K0.5Ag0.5NbO3/Sr0.5Pb0.5TiO3 on NdGaO3(001) | an ML model of a dielectric-dependent hybrid + SOC (remark: this method failed a lab check) | band offset CBM(Sr0.5Pb0.5TiO3) − CBM(K0.5Ag0.5NbO3) 0.60 eV
interface between Sn(100) and AlN(11−20) | ML-r2SCAN+rVV10 with HSE06 band edges | electron barrier height 2.65 eV
Si1−xGex (x = 0.9375)/AlAs1−xSbx (x = 0.125) interface, pseudomorphic on GaAs(001) | ML-HSE06 + SOC (remark: this method failed a lab check) | band offset CBM(AlAs0.875Sb0.125) − CBM(Si0.0625Ge0.9375) -0.08 eV
RbSb3S5 (P2_1/c, #14) | ML-r2SCAN+rVV10 (remark: without LO-TO splitting) | maximum zone-center phonon frequency (no LO-TO splitting) 358 cm-1
Ca3Ni2Zn4 (C2/m, #12) | ML-r2SCAN meta-GGA | predicted energy gap 0.00 eV
AlGaAs2(110)–TiAl interface | ML-r2SCAN meta-GGA | specific interface energy γi 0.59 J/m2
ZrRh3 on AlAs(110) | ML-r2SCAN meta-GGA | specific interface energy γi 0.30 J/m2
ordered In0.5Al0.5As (P-4m2, #115), In-site Co (Co_In), in the growth environment that most promotes this defect | ML-r2SCAN+rVV10 with HSE06 band edges (remark: further charges may be stable) | formation energy (EF = Eg/2) 1.19 eV
BaF2 (Fm-3m), La on Ba's site, in the growth that favours it most | ML-r2SCAN with HSE06 band edges (remark: further charges may be stable) | formation energy (EF = Eg/2) -2.67 eV
Ti4AuC3 (P6_3/mmc, #194) | ML-r2SCAN meta-GGA | electron-phonon resistivity at 300 K 40.5 μΩ-cm
amorphous Bi27.3Sn10.6O62.1 | ML-r2SCAN+rVV10 (remark: a learned potential made the glass) | density (d) 7.92 g/cm3
Sc12Al11BN24 (Pm, #6) | ML-HSE06 hybrid DFT | ΔEf -1.58 eV per atom
Nb2TiAl (Fm-3m, #225), (110) slab | ML-RPBE | adsorption energy of atomic hydrogen at the GGA-RPBE level -0.92 eV
Ca7Nb4TeWO22 (I-42m, #121) | ML-r2SCAN meta-GGA | predicted energy gap 2.65 eV
Ag8Al8PoS15 (C2), at 300 K | ML-r2SCAN meta-GGA | isotope-pure lattice thermal conductivity (LTC) 0.66 W/(m K)
Ta2Co21Zn6 (Fm-3m, #225) | ML-r2SCAN meta-GGA | bulk modulus 182 GPa
amorphous Ti18.9Al13.9Hf2.9O64.3 | ML-r2SCAN+rVV10 (remark: a learned potential made the glass) | elastic modulus (E) 142 GPa
Cu2NiMo2S3 (Pm) | ML-r2SCAN+rVV10 | bulk modulus 125 GPa
Pd3Zr/ZrO2 gate stack, interfacial oxygen 2 nm⁻² | ML-r2SCAN meta-GGA (remark: a learned potential made the glass) | rigid work of separation 3.37 J/m2
In2GaNi3B2Ir8 (Cm), Ni and Ga on each other's sites, charge: 0 | ML-r2SCAN meta-GGA | formation energy of a close antisite pair 0.11 eV
La3Sc11In9Pt2 (I4/mmm, #139) | ML-r2SCAN meta-GGA | modulus of elasticity in shear 37.7 GPa
RhPd (Cmcm, #63), (001) slab | ML-r2SCAN meta-GGA | work function 4.92 eV
Ti3MgC (Cmcm, #63), (010) slab | ML-r2SCAN meta-GGA | work function 3.58 eV
Pd5ZnIn2 (Pbam, #55), (120) slab | ML-r2SCAN meta-GGA | surface energy 1.32 J/m2
TiMo3N4 (Fmm2), (010) surface | ML-RPBE | adsorption energy of atomic nitrogen at the GGA-RPBE level -0.43 eV
monolayer α-In2Se3 (tetrahedral In down) on PtTe2 | ML-r2SCAN+rVV10 with HSE06 band edges (remark: this method failed a lab check) | electron barrier height 0.39 eV
bcc platinum, Al as a dilute alloying solute | ML-r2SCAN meta-GGA | heat of solution with respect to the pure elemental solute -3.00 eV
BeFe2H17C24O10F13 (Cmcm, #63) | ML-r2SCAN+rVV10 | ΔEf -0.85 eV per atom
ZnMnAl4Se8 (C2, #5) | ML-r2SCAN and HSE06 | clamped-ion dielectric permittivity ε(∞) 5.42
MnCdSn2F12 (P42/m) | ML-r2SCAN meta-GGA | hole effective mass mp* 17.6 mₑ
Cu2HfTe2Se (C2/m), N on Se's site | ML-r2SCAN with HSE06 band edges (remark: further charges may be stable) | E(0/−1) - E_VBM 0.01 eV
ZnSiAs2 (zinc silicon arsenide) (Pccn, #56) | ML-r2SCAN+rVV10 | modulus of elasticity in shear 46.0 GPa